rhodium on a β-Ga₂O₃ (100) substrate | ML-r2SCAN meta-GGA | interfacial energy: 2.51 J/m²
lithium oxide (111) on a calcium hydride bromide (001) substrate | ML-r²SCAN+rVV10 with HSE06 band edges | valence band step from CaHBr to Li₂O: 2.32 eV
Ga₂HfO₅ in Cmcm, no. 63, (001) surface, from the bulk band edges | ML-r2SCAN meta-GGA | ionization energy: 6.82 eV
copper zinc silicon sulfide in Pmn2₁, no. 31, (110) surface, from the bulk band edges | ML-HSE06 hybrid DFT | ionization energy: 5.56 eV
amorphous La58Al22Si20 oxide | ML-r2SCAN meta-GGA (remark: a learned potential made the glass) | predicted gap with tail states: 4.27 eV
TaCo10Si2Pt2 in I4/mmm | ML-revTPSS | predicted energy band gap: 0.00 eV
non-crystalline (SiO₂)₀.₆₅(HfO₂)₀.₃₅ | ML-r²SCAN with HSE06's shift (remark: a learned potential made the glass; this method failed a lab check) | predicted E_Tauc: 6.20 eV
AgRuO(AsO₄) in C2/c, no. 15 | ML-HSE06+D3 | E_f: -0.95 eV atom⁻¹